Crystal; Method; Remark; Conduction band offset (second layer relative to the first layer) [eV]
In0.3125Ga0.6875As0.75Sb0.25/ZnS1−xTex (x = 0.5625) heterojunction, strained to InP (001); ML-HSE06 + SOC; this method failed a lab check; 0.80
Si1−xGex (x = 0.875)/Si1−xGex (x = 0.375) heterojunction, strained to Si0.65625Ge0.34375 (001); ML-HSE06 + SOC; this method failed a lab check; -0.24